Estimates for ideal, clean interfaces

Pbcn Mo2C(010) on P42/mnm MgSb2O6(101) | ML-r²SCAN+rVV10 (remark: this method failed a lab check: work of separation) | work of separation: 2.77 J/m²
Ca(111) on an Y2Si2O7(111) (thortveitite structure) substrate | ML-r²SCAN+rVV10 (remark: this method failed a lab check: a work of adhesion's change between two substrates) | work of separation: 1.38 J/m²
tetragonal CaMoO4(101) on top of hexagonal LiO(0001) | ML-r²SCAN+rVV10 | work of separation: 1.21 J/m²
rhombohedral KSmS2(10-14) on top of monoclinic NdSe2(100) | ML-r²SCAN+rVV10 | work of separation: 0.96 J/m²
Pnma Ru2Si(001) on Cmcm Ta3N5(001) | ML-r²SCAN+rVV10 (remark: this method failed a lab check: work of separation) | work of separation: 2.41 J/m²
NaCl-type LiI(100) on top of trigonal Te(10-10) | ML-r²SCAN+rVV10 | work of separation: 0.21 J/m²
Na(110) on a VSi2(0001) (C40 structure) substrate | ML-r²SCAN+rVV10 (remark: this method has passed no lab check, and failed one on pairs that react) | work of separation: 1.07 J/m²
cementite-type Cr3C(001) on top of cubic NbC(100) | ML-r²SCAN+rVV10 | work of separation: 4.08 J/m²